{"formula": "KDyS2(0001) on a WSe2(0001) substrate", "xc": "ML-r2SCAN+rVV10 with HSE06 band edges", "remark": "4f levels left out", "ΔE_c (KDyS2 relative to WSe2) [eV]": 2.65}
{"formula": "P4/nmm AgLaOS(001) on P21/c As2Se3(010)", "xc": "ML-r2SCAN+rVV10 with HSE06 band edges", "ΔE_c (AgLaOS relative to As2Se3) [eV]": 1.21}